| Crystal | Symmetry | Theory | Wavelength of the reflectance dip [nm] |
|---|---|---|---|
| Fe1 Mn1 Nb1 Te1 | F-43m, no. 216 | ML-r2SCAN | 499 |
| Ba1 Ga2 Pt1 Rh1 | I-4m2, no. 119 | ML-r2SCAN | 492 |
| Au6 Li1 Sn9 | P3m1, no. 156 | ML-r2SCAN | 592 |
| Cu4 La3 Ni2 | P-62m, no. 189 | ML-r2SCAN | 515 |
| Ag1 Pt5 Y6 | Immm, no. 71 | ML-r2SCAN | 425 |
| Ag1 As3 Cu4 La2 | P-4m2, no. 115 | ML-r2SCAN | 540 |
| Hf1 Nb3 Tc1 Ti1 | P4mm, no. 99 | ML-r2SCAN | 463 |
| As1 Ni4 P2 Sr1 | Amm2, no. 38 | ML-r2SCAN | 424 |
| Ir4 Sc3 Zr1 | Pmmm, no. 47 | ML-r2SCAN | 430 |
| Ag1 Cu3 Sn4 Sr2 | P-4m2, no. 115 | ML-r2SCAN | 523 |
| Ge1 Mn1 O1 | I4/mmm, no. 139 | ML-r2SCAN | 474 |
| Ga4 P8 Sc3 | I4/mcm, no. 140 | ML-r2SCAN | 526 |
| Au1 Mg1 Sc1 V1 | F-43m, no. 216 | ML-r2SCAN | 530 |
| CaIr3Ga2 | P6/mmm | ML-r2SCAN | 544 |
| As2 Co1 Cr1 Ti2 | P2<sub>1</sub>/m, no. 11 | ML-r2SCAN | 479 |
| Ni3 Sn1 Ta4 Te8 | P-62m, no. 189 | ML-r2SCAN+rVV10 | 503 |